Values estimated by a neural network (not simulated directly):

ML-DFT (r2SCAN) run on tetragonal Ge6IrPt3 (I4/mmm) finished: B0 = 145 GPa
ML-DFT (r2SCAN) run on CaCu2AlSi (Imm2) finished: B0 = 88 GPa
ML-DFT (r2SCAN) run on orthorhombic AuNi9RuY7Zr3 (Immm) finished: B0 = 107 GPa
ML-r2SCAN+rVV10 run on orthorhombic Br8K2Li5O4PTe (Amm2) finished: B0 = 21.7 GPa
ML-DFT (r2SCAN) run on rhombohedral Ce8SSi11Y8 (R3) finished: B0 = 65 GPa
ML-r2SCAN+rVV10 run on orthorhombic C9Ti3V3Zr5 (Cmcm) finished: B0 = 221 GPa
ML-DFT (r2SCAN) run on monoclinic O6SbTeTl (Cc) finished: B0 = 85 GPa
ML-r2SCAN+rVV10 run on orthorhombic Br9FHg3Na2 (Amm2) finished: B0 = 16.9 GPa
ML-r2SCAN+U+rVV10 run on trigonal F6Mg2Sr (P-31m) finished: B0 = 76 GPa
ML-DFT (r2SCAN) run on orthorhombic GaMn2O6 (Cmmm) finished: B0 = 229 GPa
ML-DFT (r2SCAN) run on trigonal Co6Se5Te10U4Zr8 (P-3m1) finished: B0 = 68 GPa
ML-DFT (r2SCAN) run on rhombohedral Al3RhS6 (R3) finished: B0 = 108 GPa